Machine-learning estimates, not calculations

We ran ML-estimated HSE06 on a nearest-neighbor pair of interstitial H and interstitial Fe in ZB GaAs and found that its energy released by the reaction Fe_i(0) + H_i(-1) → Fe_i–H_i(-1) is 0.53 eV.
We ran ML-estimated HSE06 on the Fe_La-H_i pair in rhombohedral LaAlO3 in R-3c and found that its binding energy when E_F lies at the conduction band's bottom is 0.65 eV.
When the first-neighbour pair formed by the O-on-Hf substitution and interstitial Cu in monoclinic HfO2 is calculated with ML-estimated HSE06, the binding energy of the pair in charge state -2 is 2.68 eV.
When Zn on Al's site next to Zr on Al's site in wurtzite AlN in P63mc is calculated with ML-HSE06, the pair binding energy (Zn_Al(-1) + Zr_Al(0) → Zn_Al–Zr_Al(-1)) is 0.18 eV.
When an extra, interstitial fluorine atom beside titanium in place of one cerium atom in fluorite CeO2 is calculated with estimated HSE06, the association energy for Ti_Ce(+1) + F_i(0) → Ti_Ce–F_i(+1) is 0.85 eV.
When a complex of a single Te atom replacing As and substitutional S on the As site at nearest-neighbour separation in zinc-blende AlAs is calculated with surrogate HSE06, the binding energy for S_As(+1) + Te_As(+1) → S_As–Te_As(+2) is -0.3 eV.
We ran estimated HSE06 on C substituting for Ge paired with an extra H atom between lattice sites at nearest-neighbour distance in rutile GeO2 and found that its binding energy (positive if they attract) (Fermi level at the valence band's top) is 0.93 eV.
When interstitial Ni as a nearest neighbour of the Ag-on-Ti substitution in rutile TiO2 in P42/mnm is calculated with ML-predicted HSE06, the binding energy of the -3 complex is 0.42 eV.